In place of calculations or measurements, all entries below give a machine-learned model's estimate of what the named method would yield. Some random noise has been added.

This section concerns an interstitial Fe atom at the interface of Ge(111) with an overlayer of CuZn (remark: an idealized interface), whose interface segregation energy (referenced to the dopant inside the semiconductor, negative if the best interface site attracts it) in estimated r2SCAN is -1.4 eV.
What does estimated HSE06 give for the neutral-interstitial binding energy of the complex formed when Cu at an interstitial site joins a vacancy whose nearest neighbours include two Bi in Ge (Fd-3m)? 2.5 eV.
This section concerns the first-neighbour pair formed by Zr on the Si sublattice and the Zn-on-Ge substitution in SiGe, ordered as zinc blende (the real alloy is random), whose neutral-pair binding energy (positive when the pair is more stable than its separate neutral parts) in estimated HSE06 is about 1.2 eV.
Entry for a pair of adjacent defects in α-quartz SiO2 comprising As on the O sublattice and substitutional Se on the O site: estimated HSE06 neutral complex binding energy = about 0.4 eV.
[estimated HSE06] The defect-pair binding energy (all species neutral, positive for attraction) for the first-neighbour pair formed by an extra Ta atom between lattice sites and an extra O atom between lattice sites in SrTiO3 is 4.12 eV.
In the case of a single Si2Zn2V defect in germanium, the total complex binding energy (summed formation energies of the neutral constituents minus that of the neutral cluster) from estimated HSE06 is about 1.6 eV.
Method: estimated HSE06; property: pair binding strength (energy by which the neutral pair lies below its separate neutral constituents); structure: the centre in germanium resulting from the capture of one Co atom in an interstitial position by a single vacancy; value: about 3.3 eV.
For SnO2(110) (rutile structure) covered first with H at a coverage of 0.20 ML and then with Pt(111) (remark: not checked against measurements), the work of separation at the estimated r2SCAN level of theory is 0.6 J/m².
Property: film-substrate work of separation (including relaxation, with the impurity remaining on the surface where it is more stable); system: Pd(001) deposited over O at 0.85 monolayer coverage on SnO2(101) (rutile structure) (remark: this method failed a lab check: a work of adhesion's change between two substrates); estimated r2SCAN+rVV10 value: 1.62 J/m².
Estimated HSE06 | Sb substituting for Se directly beside one Ni atom in place of a host W atom in monolayer WSe2 (remark: all defects neutral) | pair binding energy | about 0.7 eV
Result for Te occupying one Si site at the interface that Si(111) forms with Mo (remark: an idealized interface), estimated r2SCAN level, segregation energy (final minus initial energy as the dopant leaves the semiconductor interior for the best interface site): -1.93 eV.
In the case of Br substituting for O in the first coordination shell of Cd occupying one Sc site in bixbyite Sc2O3, the neutral complex binding energy from estimated HSE06 is 5.1 eV.
Property: pairing energy (isolated neutral defects minus neutral pair, positive if bound); system: Nb substituting for Si as a nearest neighbour of Ca substituting for Si in silicon; estimated HSE06 value: 3.34 eV.
The entry for the Cl_i defect with interstitial Cr as its nearest neighbour in Ge records the estimated HSE06 pair binding energy (neutral charge states, negative if unbound) as 0.46 eV.
